Crystal	Symmetry	Case	Theory	Formation enthalpy [eV]
hexagonal NbS	P-6m2, No. 187	neutral sulfur vacancy defect, sulfur-rich environment	ML-r²SCAN	3.21
Rb2NiSe3	C2/m	neutral Ni vacancy, Ni-rich	ML-r²SCAN	1.40